formula  functional  remark  electron barrier height [eV]
Pnma Ru2Si(001) on R-3m CsICl2(01-12)  ML-r2SCAN+rVV10 with HSE06 band edges  this method failed a lab check  1.97
Sc2C(01-11) contact to SiS2(010)  ML-r2SCAN+rVV10 with HSE06 band edges  this method failed a lab check  1.25
Nb(110) contact to LaInO3(001), lattice match 2  ML-r2SCAN+rVV10 with HSE06 band edges  this method failed a lab check  0.69
WN(10-12) contact to BPO4(100)  ML-r2SCAN+rVV10 with HSE06 band edges  this method failed a lab check  3.75
BaNbO3(100) contact to GaF3(01-12)  ML-r2SCAN+rVV10 with HSE06 band edges  this method failed a lab check  0.65
NbSe3(001) contact to KGa3(112)  ML-r2SCAN+rVV10 with HSE06 band edges  this method failed a lab check  0.41
ZrH2(101) contact to Ge(110)  ML-r2SCAN+rVV10 with HSE06 band edges  this method failed a lab check  0.64
VP(10-10) contact to BaO(100)  ML-r2SCAN+rVV10 with HSE06 band edges  this method failed a lab check  2.41
Au(110) contact to In4Sn3O12(001), lattice match 2  ML-r2SCAN+rVV10 with HSE06 band edges  this method failed a lab check  0.11
Ac(110) contact to tetragonal ZrO2(101)  ML-r2SCAN+rVV10 with HSE06 band edges  this method failed a lab check  0.83
Ga(001) contact to MgGeP2(110)  ML-r2SCAN+rVV10 with HSE06 band edges  this method failed a lab check  1.00
V3B4(001) contact to Ar(100)  ML-r2SCAN+rVV10 with HSE06 band edges  this method failed a lab check  2.68